According to ML-r²SCAN+rVV10 and r²SCAN, BaCuScTeSe2 [Cmcm] has a maximum polar LO phonon wavenumber of 252 cm⁻¹.